Estimated by a model fitted to DFT

estimated r2SCAN run on ZnO (P63mc), Sr migration by the vacancy mechanism, wurtzite, on Zn's site, paired with a vacancy of Zn, charge -2 finished: migration barrier = 1.42 eV
ML-predicted HSE06 run on cubic GaAs, complex formed by substitutional Ta on the Ga site and substitutional P on the As site (Ta_Ga–P_As) (remark: shallow levels aren't counted) finished: transition level above valence band (+1/0) = 0.84 eV
ML-HSE06 run on zinc-blende Si0.5Ge0.5 (F-43m), complex formed by substitutional P on the Si site and substitutional O on the Ge site (P_Si–O_Ge), ordered alloy finished: binding energy (positive if they attract) (O_Ge(0) + P_Si(+1) → O_Ge–P_Si(+1)) = 1.05 eV
ML-estimated HSE06 run on diamond cubic Si (Fd-3m), Ag on Si's site next to Al on Si's site (remark: shallow levels aren't counted) finished: transition level above valence band (0/-1) = 0.62 eV
ML-estimated HSE06 run on molybdenite (MoS2) (P63/mmc), complex formed by substitutional Nb on the Mo site and substitutional As on the Mo site (Nb_Mo–As_Mo) (remark: shallow levels aren't counted) finished: transition level above valence band (-1/-2) = 0.72 eV
estimated HSE06 run on wurtzite AlN (P63mc), complex formed by an Al vacancy and substitutional Li on the Al site (V_Al–Li_Al) finished: binding energy (positive if they attract) (Li_Al(0) + v_Al(0) → Li_Al–v_Al(0)) = 1.26 eV
estimated r2SCAN run on WS2 (P63/mmc), Hf migration by the interstitial mechanism, bulk 2H, charge +2 finished: migration barrier = 1.49 eV
estimated HSE06 run on 4H-SiC (P63mc), I on C's site next to Mo on C's site (remark: shallow levels aren't counted) finished: transition level above valence band (+1/0) = 2.55 eV
ML-HSE06 run on tetragonal SrTiO3 (I4/mcm), N on O's site next to Na on Sr's site finished: binding energy (positive if they attract) (N_O(-1) + Na_Sr(-1) → N_O–Na_Sr(-2)) = -0.27 eV
estimated HSE06 run on zinc-blende CdTe (F-43m), Ca on Cd's site next to Mg on Cd's site finished: binding energy (positive if they attract) (Fermi level at the valence band's top) = 0.04 eV
ML-estimated HSE06 run on alpha-quartz SiO2 (P3221), Al on Si's site next to interstitial H finished: binding energy (positive if they attract) (between neutral defects) = 5.93 eV
ML-HSE06 run on monoclinic ZrO2 (P21/c), complex formed by an O vacancy and substitutional S on the O site (V_O–S_O) (remark: shallow levels aren't counted) finished: transition level above valence band (+6/+4) = 0.9 eV
ML-HSE06 run on zinc-blende ZnTe, complex formed by K at an interstitial site and Cr at an interstitial site (K_i–Cr_i) finished: binding energy (positive if they attract) (Fermi level at the conduction band's bottom) = 0.22 eV
ML-predicted HSE06 run on beta-Si3N4 (P63/m), complex formed by vanadium at an interstitial site and substitutional O on the N site (remark: shallow levels aren't counted) finished: transition level above valence band (+3/+2) = 1.36 eV
surrogate HSE06 run on baddeleyite-type HfO2, complex formed by Cu at an interstitial site and substitutional Mo on the Hf site (Cu_i–Mo_Hf) (remark: shallow levels aren't counted) finished: transition level above valence band (+1/0) = 4.13 eV
surrogate HSE06 run on monoclinic Ga2O3, complex formed by vanadium at an interstitial site and substitutional Fe on the Ga site finished: binding energy (positive if they attract) (Fe_Ga(-1) + vanadium_i(+1) → Fe_Ga–vanadium_i(0)) = 0.91 eV